Estimates from a network trained on simulations for known or invented materials:

Compound & Functional & Remark & Ideal work of separation [J/m²] \\
\hline
hexagonal La(0001) deposited on K3Sb(0001) & ML-r2SCAN+rVV10 & this method failed a lab check & 0.5 \\